According to ML-r²SCAN, BaTeO [#139] has a plasmonic quality −ε1/ε2 at 633 nm of 2.75.
At the ML-r²SCAN level, Ca<sub>7</sub>SiH<sub>2</sub> [#225] shows a plasmonic quality −ε1/ε2 at 633 nm of 0.30.